Surrogate-model predictions

- BaNiF6(10-10) (R-3m)/ZrO2(100) (Pca2_1) stack: estimated r2SCAN+rVV10 work of separation 0.66 J/m²
- NbN(10-10) (P-6m2)/Sc3InN(110) (Pm-3m) stack: estimated r2SCAN+rVV10 work of separation 2.45 J/m²
- TaC(100) (Fm-3m)/ThNiSn(110) (F-43m) stack: estimated r2SCAN+rVV10 (remark: this method failed a lab check: work of separation) work of separation 1.99 J/m²
- La4Ti3O12(0001) (R-3)/BaNiO3(10-10) (P6_3/mmc) stack: estimated r2SCAN+rVV10 work of separation 1.02 J/m²
- BiO2(100) (C2/c)/BiNbO4(010) (Pnna) stack: estimated r2SCAN+rVV10 work of separation 1.79 J/m²
- YPt3(100) (Pm-3m)/LaZn5(10-10) (P6/mmm) stack: estimated r2SCAN+rVV10 work of separation 4.28 J/m²
- Pb(111) on Si-ended Mo3Si(110) (A15 structure): estimated r2SCAN+rVV10 (remark: this method has passed no lab check, and failed one on pairs that react) work of separation 1.28 J/m²
- P6/mmm VB2(10-11) on P4/nmm SnO(001): estimated r2SCAN+rVV10 (remark: this method failed a lab check: work of separation) work of separation 1.09 J/m²
- Fm-3m Cu(111) on Pnma ZrPtGe(001): estimated r2SCAN+rVV10 work of separation 3.11 J/m²
- LuS(100) (Fm-3m)/Bi2TeO5(100) (Aem2) stack: estimated r2SCAN+rVV10 (remark: this method failed a lab check: work of separation) work of separation 1.19 J/m²
- TaNi2(001) (I4/mmm)/Ru(10-11) (P6_3/mmc) stack: estimated r2SCAN+rVV10 work of separation 4.89 J/m²
- P63cm GdInO3(10-10) on F-43m ZrCoBi(100): estimated r2SCAN+rVV10 work of separation 2.01 J/m²